These calculated values have been blurred a little, so none is exact

When the complex formed by the O self-interstitial and a Zr dopant on a Hf site in orthorhombic HfO₂ (No. 29) is calculated with approximate DFT-HSE06, the binding energy for (Zr_Hf–Oᵢ)[2-] from Zr_Hf[0] + Oᵢ[2-] (isolated defects minus complex) is -0.1 eV.